Learned estimates of DFT results for known or invented materials (not simulated directly)

R-3m CdCN2(01-12) on Fm-3m Cs2S(111) / ML-r2SCAN+rVV10 (remark: this method failed a lab check) / work of separation: 0.3 J/m²